Estimates, from a fitted model

Table. ML-estimated bulk modulus [gigapascals].
Fe6V2O7 = 154
KFe4In12 = 64
Co17B26Re2 = 282
FeSi0.7Ge0.3 = 171
CoH3CPS4 = 18.8
Co2NiSe4 = 92
CaTe2O6 = 83
ZrC4 = 189
AlTe12 = 23.7
InK3Sb2O8 = 68
monoclinic Cu3La4O10 (P2_1/c, no. 14) = 140
Se6Si = 13.2
HfTm2 = 58
GdSn0.0875Pd3Si0.2625 = 136
orthorhombic CoFeTb2O6 (Pnma, no. 62) = 182
ZrTe0.1W1.9O8 = 83
Co3Na = 93
molybdenum dihydride = 182
Ga2Nb3Gd3Li10O20 = 111
Ti2HoSiC = 130
Cs0.95Li0.05MnF4 = 29.6
BaLiO = 25.9
Ni9Mn7 = 130
Zr2SP = 141
LiSi3 = 68
SeNa3Rh2O6 = 90
Zr3SiC2 = 174
MgSe2O7 = 36.3
RuGaEr = 119
RuTl2O3 = 40.8
Zn0.592Pb0.148Fe0.18Mg0.08Al2O4 = 204
cubic Ca0.73Ni0.27 (Im-3m, no. 229) = 26.5